Crystal & Space group & Method & Result \\
\hline
ZnC$_{4}$N$_{2}$H$_{4}$Br$_{3}$ & C2/c, No. 15 & ML-HSE06 hybrid DFT & high-frequency relative permittivity 3.11 \\
BaCaOS & Cmcm, No. 63 & ML-r2SCAN meta-GGA & clamped-ion permittivity ε$_{∞}$ computed with the r2SCAN functional 4.17 \\
C6H12N2O5S & P-1 & ML-r2SCANh & high-frequency relative permittivity 2.52 \\
Ba$_{3}$(LaO$_{3}$)(AsO$_{4}$) & P6$_{3}$mc, No. 186 & ML-HSE06 hybrid DFT & high-frequency relative permittivity 3.33 \\
LaSbMo$_{2}$As$_{4}$O$_{19}$ & C2/m, No. 12 & ML-HSE06 hybrid DFT & high-frequency relative permittivity 3.41 \\
ScIn$_{2}$TaO$_{6}$ & P312, No. 149 & ML-r2SCAN meta-GGA & clamped-ion permittivity ε$_{∞}$ computed with the r2SCAN functional 4.79 \\
Ca3BN3 & P63/mmc & ML-r2SCAN meta-GGA & high-frequency relative permittivity 4.27 \\
Sr$_{2}$AuPaS$_{5}$ & Cmc2$_{1}$, No. 36 & ML-r2SCAN and r2SCAN+rVV10 & high-frequency relative permittivity 6.88 \\
Fr2RbLuF6 & Fm-3m & ML-r2SCAN meta-GGA & high-frequency relative permittivity 2.21 \\
SrZnNiWO$_{6}$ & P1, No. 1 & ML-r2SCAN+U and HSE06 & high-frequency relative permittivity 4.23 \\
Ga$_{2}$SiAg$_{2}$O$_{6}$ & R-3, No. 148 & ML-HSE06 hybrid DFT & high-frequency relative permittivity 3.87 \\
Y$_{3}$Al$_{10}$Tl$_{3}$As$_{16}$ & P-4, No. 81 & ML-r2SCAN meta-GGA & high-frequency relative permittivity 10.9 \\
Fe$_{2}$SnBi$_{4}$Sb$_{2}$S$_{12}$ & Fd-3m, No. 227 & ML-r2SCAN and HSE06 & high-frequency relative permittivity 10.4 \\
SrSbS$_{2}$F & P-1, No. 2 & ML-r2SCAN meta-GGA & clamped-ion permittivity ε$_{∞}$ computed with the r2SCAN functional 5.75 \\
LiYPtO$_{4}$ & P2$_{1}$/c, No. 14 & ML-r2SCAN meta-GGA & high-frequency relative permittivity 5.22 \\
Ca$_{3}$Hf$_{2}$Mg$_{5}$As$_{5}$O$_{20}$F$_{5}$ & C2/c, No. 15 & ML-HSE06 hybrid DFT & high-frequency relative permittivity 2.94 \\
AlO2H & R-3m & ML-r2SCAN meta-GGA & clamped-ion permittivity ε$_{∞}$ computed with the r2SCAN functional 2.87 \\
Li3NbS4 & P-43m & ML-r2SCAN meta-GGA & clamped-ion permittivity ε$_{∞}$ computed with the r2SCAN functional 3.20 \\
Tl4La3YS8 & R-3m & ML-r2SCAN meta-GGA & clamped-ion permittivity ε$_{∞}$ computed with the r2SCAN functional 6.46 \\
Be$_{15}$CdSi$_{16}$As$_{32}$ & I-4, No. 82 & ML-r2SCAN meta-GGA & clamped-ion permittivity ε$_{∞}$ computed with the r2SCAN functional 10.0 \\
K$_{2}$AcReN$_{4}$ & I-4, No. 82 & ML-HSE06 hybrid DFT & high-frequency relative permittivity 4.47 \\
SrZrSi2O7 & P-1 & ML-r2SCAN meta-GGA & high-frequency relative permittivity 3.17 \\
BaGd$_{2}$O$_{4}$ & Fd-3m, No. 227 & ML-r2SCAN meta-GGA & clamped-ion permittivity ε$_{∞}$ computed with the r2SCAN functional 3.83 \\
RbBH$_{4}$ & P4$_{2}$/nmc, No. 137 & ML-r2SCAN meta-GGA & high-frequency relative permittivity 2.28 \\